BiS<sub>2</sub> (100) in C2/m | ML-r²SCAN | IP: 5.39 eV
Ta<sub>2</sub>FeLiO<sub>7</sub> (011) in P-1 | ML-r²SCAN+U | IP: 7.19 eV
In<sub>4</sub>BeAs<sub>4</sub>S (11-20) in R3m | ML-r²SCAN | IP: 5.17 eV
GaAs (110) in F-43m | ML-PBEsol | IP: 5.10 eV
LaRhTeO6 in P-31c, (11-23) surface | ML-r²SCAN | IP: 5.05 eV
B<sub>2</sub>SnO<sub>5</sub> (010) in Cmcm | ML-r²SCAN | IP: 8.05 eV
Er<sub>2</sub>SrO<sub>4</sub> (023) in Cmcm | ML-r²SCAN (remark: 4f levels left out) | IP: 4.86 eV
Ca<sub>2</sub>CdO<sub>4</sub> (100) in Fd-3m | ML-PBEsol | IP: 4.50 eV
BiSb<sub>7</sub>Te<sub>12</sub> (21-30) in P6<sub>3</sub>/m | ML-r²SCAN | IP: 4.90 eV
WAuN<sub>3</sub> (100) in P2<sub>1</sub>/c | ML-r²SCAN | IP: 5.83 eV
RuSiO<sub>4</sub> (113) in P-42<sub>1</sub>m | ML-r²SCAN | IP: 6.23 eV
Sc<sub>2</sub>CuO<sub>4</sub> (100) in Pa-3 | ML-r²SCAN | IP: 5.42 eV
K2SnTe3 in P-1, (101) surface | ML-r²SCAN | IP: 4.92 eV
MoRa<sub>3</sub>N<sub>4</sub> (102) in Pbca | ML-r²SCAN | IP: 2.13 eV
NbSn<sub>7</sub>O<sub>16</sub> (103) in Immm | ML-r²SCAN | IP: 5.87 eV
FeFrSe<sub>2</sub> (310) in C2/c | ML-r²SCAN | IP: 4.42 eV
Co2Ge2O7 in P41212, (001) surface | ML-r²SCAN | IP: 6.82 eV
CdB<sub>4</sub>Se<sub>7</sub> (010) in Pmn2<sub>1</sub> | ML-r²SCAN | IP: 5.48 eV
Al2TeSe2 in Cmc21, (100) surface | ML-r²SCAN | IP: 6.07 eV
K4ZnSeTe2 (010) in P-1 | ML-r²SCAN | IP: 3.57 eV
NiN<sub>2</sub>O<sub>6</sub> (01-12) in R-3 | ML-r²SCAN+U+rVV10 | IP: 7.78 eV
MnZnGeO<sub>4</sub> (001) in P4<sub>3</sub>22 | ML-r²SCAN | IP: 4.61 eV
GaInAg<sub>2</sub>Te<sub>4</sub> (010) in Pc | ML-r²SCAN | IP: 5.27 eV
Sr<sub>2</sub>ZnO<sub>6</sub>Se (1-12) in P1 | ML-r²SCAN | IP: 6.07 eV